compound & symmetry & system & theory & remark & result \\
\hline
Ca$_{2}$CrP$_{3}$ & P$\bar{1}$ & - & ML-DFT-r2SCAN & - & ε$_{∞}$ 12 \\
Pu$_{3}$Co & Cmcm & - & ML-DFT-r2SCAN & - & shear elastic modulus 25 GPa \\
ZrZn/β-Ga$_{2}$O$_{3}$(100) & - & - & ML-r²SCAN with HSE06 band edges & this method failed a lab check & n-type SBH 0.1 eV \\
amorphous Ag15Ge24Sb19Se42 & - & - & ML-r²SCAN+rVV10 & a learned potential made the glass & E$_{form}$ -0.1 eV/atom \\
LaYGaGe & Amm2 & - & ML-DFT-r2SCAN & - & room-temperature resistivity 61 μΩ-cm \\
Cu$_{2}$Tl$_{2}$GeO$_{4}$(010) surface & Ibam & - & ML-r²SCAN+rVV10 & - & ionization energy 4.2 eV \\
MgTe$_{2}$(110)/Bi$_{2}$TeO$_{6}$(010) heterostructure & - & - & ML-r²SCAN+rVV10 with HSE06 band edges & - & valence band offset of MgTe$_{2}$ with respect to Bi$_{2}$TeO$_{6}$ 2.2 eV \\
Hf$_{3}$As(001) surface & P4/nmm & - & ML-DFT-r2SCAN & - & γ$_{surf}$ 0.8 J/m² \\
LaTaRu & P4/nmm & - & ML-DFT-r2SCAN & - & bulk modulus K 92 GPa \\
TaNi$_{2}$Rh & P4/mmm & V$_{Ta}$[0] center, tantalum-rich environment & ML-DFT-PBEsol & - & energy of formation 3.0 eV \\
Na-doped Nb$_{2}$O$_{5}$ glass (22 cation % Na) & - & - & ML-r²SCAN+rVV10 & a learned potential made the glass & E$_{form}$ -2.8 eV/atom \\
Lu$_{0.9}$Ho$_{0.1}$O$_{2.1}$N$_{0.23}$/InAs stack & - & - & ML-r²SCAN with hybrid band edges & a learned potential made the glass; this method failed a lab check; 4f levels left out & conduction band offset of Lu$_{0.9}$Ho$_{0.1}$O$_{2.1}$N$_{0.23}$ with respect to InAs 3.1 eV \\
Ti4Mn2Zn9Ru3Pt6 & Pnma & - & ML-DFT-r2SCAN & - & estimated energy gap 0.0 eV \\
RaSrF$_{4}$(010) surface & Cmc2$_{1}$ & - & ML-r²SCAN+rVV10 & - & ionization energy 7.8 eV \\
RhTaO$_{4}$ & I4$_{1}$md & temperature: 300 & ML-DFT-r2SCAN & - & κ$_{L}$ (avg., isotopically pure, 300 K, r2SCAN-BTE) 16 W/mK \\
Ti$_{3}$AlC$_{2}$/InAlP$_{2}$(001) & - & - & ML-DFT-r2SCAN & - & interfacial energy per unit area (γ$_{int}$) -0.8 J/m² \\